{"formula": "amorphous SiO2/HfO2 with a dipole layer of Sm oxide (3.6×10¹⁴ cations/cm²)", "xc": "ML-r2SCAN", "remark": "a learned potential made the glass; this method failed a lab check; the HfO2 is largely crystalline", "threshold shift [V]": -0.492}
{"formula": "amorphous SiO2/HfO2 with an oxide layer of 75% P and 25% Eu", "xc": "ML-r2SCAN", "remark": "a learned potential made the glass; this method failed a lab check; the HfO2 is largely crystalline", "threshold shift [V]": -0.468}
{"formula": "a-SiO2/(Ra,Cs)O_x/a-HfO2 (Ra:Cs = 75:25 in the interlayer)", "xc": "ML-r2SCAN", "remark": "a learned potential made the glass; this method failed a lab check; the HfO2 is largely crystalline", "threshold shift [V]": -1.472}
{"formula": "amorphous SiO2/HfO2 with an oxide layer of 75% Mo and 25% Ba", "xc": "ML-r2SCAN", "remark": "a learned potential made the glass; this method failed a lab check; the HfO2 is largely crystalline", "threshold shift [V]": -0.675}